Machine-learning estimates.

Formula; Space group; System; Functional; Remark; Result
amorphous As68Mg32 oxide; -; -; ML-HSE06 hybrid DFT; a learned potential made the glass; estimated Eg (with band tails) 4.45 eV
In0.6875Al0.25Ga0.0625As/Zn0.25Cd0.1875Mg0.5625Se on GaAs(001); -; -; ML-HSE06+SOC; this method failed a lab check; conduction band offset (Zn0.25Cd0.1875Mg0.5625Se relative to In0.6875Al0.25Ga0.0625As) 0.36 eV
tungsten diselenide monolayer contacted by ruthenium aluminide (110); -; -; ML-r2SCAN+rVV10; -; energy per unit area to separate the interface into unrelaxed slabs 1.15 J/m2
Ca2S3O8; P63mc; at 300 K; ML-r2SCAN+U; -; κL (isotopically pure) 1.17 W m-1 K-1
MgB2O4; P4_122; (101) facet; ML-r2SCAN+U; -; valence band maximum below the vacuum level 6.91 eV
DyY3O6; C2; O vacancy; ML-DD-RSH-CAM; "further charges may be stable; 4f levels left out"; acceptor level (0/-) above Ev 6.42 eV
NbBaS; Pmn21; -; ML-HSE06 hybrid DFT; -; estimated VBM–CBM gap 0.00 eV
film of face-centered cubic silver(100) on cubic cesium lead chloride (100), lattice match 2; -; -; ML-r2SCAN+rVV10; this method failed a lab check; work of separation W_sep 0.53 J/m2